Neural-network predictions for materials that may not exist (not simulated directly).

Within ML-DFT-r2SCAN, Li₂Mg₂Os₃O₁₀ (space group I4/mmm) is found to have a reflectivity at 450 nm of 17.7 %.
A neutral Co vacancy in SmCo2Au (space group Pmma) (Co-rich) was studied in ML-DFT-r2SCAN, where its formation energy before geometry optimization equals 1.22 eV.
Al2PdAg (space group Fm-3m) was studied in ML-DFT-r2SCAN, where its ρλ equals 10.6 ×10⁻¹⁶ Ω m².
MgPtAgZn (space group F4̄3m) was studied in ML-DFT-r2SCAN, where its predicted band gap with SOC equals 0.00 eV.
Within ML-DFT-r2SCAN, CoMnRhCu (space group I4̄m2) is found to have an interband part of Im ε(ω) at a photon energy of 0.5 eV of 67.
Within ML-DFT-r2SCAN, Ra₂GeSe₂O₂ (space group Pna2₁) is found to have a bulk modulus divided by modulus of rigidity of 2.08.
Within ML-r2SCAN shifted to the HSE06 gap, Li7Rb2CuN4 (space group C2/m) is found to have an ideal solar cell efficiency η (thickness L = 0.5 μm, direct absorption) of 22.7 %.
Within ML-DFT-r2SCAN, Gd3MnGaTe7 (space group P63) (at 300 K) is found to have an anharmonic phonon line width in % of frequency (heat-capacity-weighted average) of 2.42.
Within ML-r2SCAN+rVV10, Cd₂ZnCl₆ (space group P3̄1m) is found to have a c-axis electron effective mass of 0.44 m0.
TiTcGa (space group P-3m1) was studied in ML-DFT-r2SCAN, where its reflectivity at 450 nm equals 55.0 %.
Within ML-r2SCAN+rVV10, Y2PoS2 (space group P-3m1) is found to have an in-plane (ab) electron effective mass of 0.54 m0.
Rb₂BeGeTe₄ (space group I4̄2m) (temperature: 300 K) was studied in ML-r2SCAN+rVV10, where its c-axis lattice thermal conductivity equals 1.60 W/(m K).